Approximate values from a learned model for known or invented materials (not calculations):

With ML-DFT-r2SCAN, we obtain for monoclinic Rb$_3$NaCd$_2$SnTeO$_9$(100) surface in P2$_1$ an ionisation energy of 4.11 eV.

Calculations on trigonal GdFeTeO$_6$ in P321 with ML-DFT-HSE06 yield a clamped-ion dielectric permittivity ε(∞) of 3.96.

Calculations on monoclinic Na$_2$LaYSe$_4$ in P2/m with ML-r2SCAN+rVV10 yield an effective hole mass of 1.04 m_e.

With ML-r2SCAN+rVV10, we obtain for tetragonal Cd$_2$SeS(110) surface in I$\bar{4}$2d (from the bulk band edges) an ionisation energy of 6.11 eV.

Calculations on trigonal ZnGa$_2$As$_2$Te in P3m1 with ML-r2SCAN+rVV10 yield a bulk elastic modulus of 65 GPa.

Calculations on trigonal Sc$_6$Al$_4$Ga$_3$Cu$_2$ in P$\bar{3}$m1 with ML-r2SCAN, quasi-harmonic to first order yield a direction-averaged linear expansion coefficient α$_L$(300 K) computed with the r2SCAN functional of 12.6 10⁻⁶/K.

With ML-DFT-r2SCAN, we obtain for trigonal Ba$_3$Sn$_8$Bi in P3m1 an estimated E$_g$ of 0.00 eV.

Calculations on tetragonal Y$_2$Pt$_4$Zn$_3$Al in P$\bar{4}$m2 with ML-DFT-r2SCAN yield a plasma frequency of 4.55 eV.

Calculations on Sm2TaAu3Sb4 in I-42d with ML-DFT-r2SCAN yield an enthalpy of formation of -0.57 eV/atom.

With ML-DFT-r2SCAN, we obtain for Ge$_{17.2}$Na$_{15.9}$Al$_{9.9}$O$_{57.1}$ glass (remark: a learned potential made the glass) a total dielectric constant (electronic + ionic) of 7.5.

Calculations on monoclinic RbYSiO$_4$ in P2$_1$/m with ML-DFT-r2SCAN yield an enthalpy of formation of -3.16 eV/atom.

With ML-DFT-r2SCAN, we obtain for a dilute Cu solute in Au a dissolution energy from the elemental solute of 0.02 eV.

With ML-DFT-r2SCAN, we obtain for monoclinic BaAu$_2$As$_2$ in C2/m an elastic shear modulus of 23.3 GPa.

With ML-r2SCAN+rVV10, we obtain for trigonal BaMg$_2$Sb$_2$(10$\bar{1}$1) deposited on trigonal GeO$_2$(10$\bar{1}$0) (remark: this method failed a lab check) an interfacial work of separation of 1.78 J m-2.

With ML-DFT-r2SCAN, we obtain for hexagonal K$_3$SrSi$_8$ in P6/mmm a bulk elastic modulus of 41.0 GPa.

With ML-DFT-r2SCAN, we obtain for Sn$_{18.6}$In$_{6.3}$Zr$_6$Al$_{4.2}$O$_{64.9}$ glass (remark: a learned potential made the glass) a total dielectric constant (electronic + ionic) of 15.4.